At the ML-r2SCAN+U shifted to the HSE06 gap level, NiTi₃Mg₂P₆O₂₄ [P1̄] shows an estimated onset above band gap of 0.09 eV.
At the ML-r2SCAN+rVV10 shifted to the HSE06 gap level, the strontium gallium antimonide Sr₃Ga₂Sb₄ [C2/c] shows an estimated onset above band gap of 0.68 eV.
At the ML-r2SCAN shifted to the HSE06 gap level, As₂KSbS₅ [Cmc2₁] shows an estimated onset above band gap of 0.18 eV.
At the ML-r2SCAN+U shifted to the HSE06 gap level, the mercury beryllium nickel fluoride HgBeNi₂F₈ [Cmmm] shows an estimated onset above band gap of 0.73 eV.
According to ML-r2SCAN shifted to the HSE06 gap, Bi₂VO₈As [P3] has an estimated onset above band gap of 0.17 eV.
At the ML-r2SCAN+rVV10 shifted to the HSE06 gap level, the cesium lithium neptunium sulfide CsLiNpS₃ [P1̄] shows an estimated onset above band gap of 0.15 eV.
According to ML-r2SCAN+rVV10 shifted to the HSE06 gap, C₁₂H₃₀O₂₄Sm₂ [Pnna] (remark: 4f levels left out) has an estimated onset above band gap of 0.15 eV.
At the ML-r2SCAN shifted to the HSE06 gap level, Cs₂Sb₃O₁₃P₃ [P1̄] shows an estimated onset above band gap of 0.07 eV.
At the ML-r2SCAN shifted to the HSE06 gap level, ordered Ba₄.₅Sr₁.₅TiO₈ [Pmn2₁] shows an estimated onset above band gap of 0.42 eV.
At the ML-r2SCAN shifted to the HSE06 gap level, the cesium rhodium fluoride Cs₂RhF₆ [P3̄m1] shows an estimated onset above band gap of 0.13 eV.
At the ML-r2SCAN+rVV10 shifted to the HSE06 gap level, Sr₃GeBr₈ [C222] shows an estimated onset above band gap of 0.14 eV.
At the ML-r2SCAN+rVV10 shifted to the HSE06 gap level, the thallium copper titanium selenide TlCu₃TiSe₄ [P2₁/m] shows an estimated onset above band gap of 0.32 eV.
At the ML-r2SCAN+rVV10 shifted to the HSE06 gap level, C₁₆H₁₄Cl₃N₃O [P1̄] shows an estimated onset above band gap of 0.06 eV.
According to ML-r2SCAN+U+rVV10 shifted to the HSE06 gap, CoTl₂GeCl₆ [R3̄] has an estimated onset above band gap of 0.21 eV.
At the ML-r2SCAN+rVV10 shifted to the HSE06 gap level, Ag₂CsIBr₂ [P2₁/m] shows an estimated onset above band gap of 0.11 eV.
At the ML-r2SCAN shifted to the HSE06 gap level, the rubidium bismuth niobium oxide Rb₂BiNb₅O₁₅ [P4/mbm] shows an estimated onset above band gap of 0.45 eV.
According to ML-r2SCAN shifted to the HSE06 gap, the radium lead oxide Ra₂PbO₄ [Pbam] has an estimated onset above band gap of 0.51 eV.
At the ML-r2SCAN shifted to the HSE06 gap + SOC level, the lithium silver bromide LiAgBr₂ [P4mm] shows an estimated onset above band gap of 0.36 eV.
At the ML-r2SCAN+rVV10 shifted to the HSE06 gap level, the barium magnesium bismuth arsenide Ba₂MgBiAs [Cmc2₁] shows an estimated onset above band gap of 0.21 eV.
At the ML-r2SCAN+rVV10 shifted to the HSE06 gap level, the rubidium silver cerium chloride RbAg₂CeCl₈ [Pc] shows an estimated onset above band gap of 0.03 eV.
According to ML-r2SCAN shifted to the HSE06 gap, the lithium silver aluminum fluoride LiAg₂AlF₆ [Fm3̄m] has an estimated onset above band gap of 0.79 eV.
According to ML-r2SCAN shifted to the HSE06 gap + SOC, the rubidium protactinium fluoride Rb₁₅Pa₇F₅₀ [C2/c] has an estimated onset above band gap of 0.22 eV.
According to ML-r2SCAN+U shifted to the HSE06 gap, MnAlF5 [C2/c] has an estimated onset above band gap of 1.01 eV.
According to ML-r2SCAN+U shifted to the HSE06 gap, the strontium manganese titanium oxide Sr₈Mn₅Ti₃O₂₄ [P4/mmm] has an estimated onset above band gap of 0.47 eV.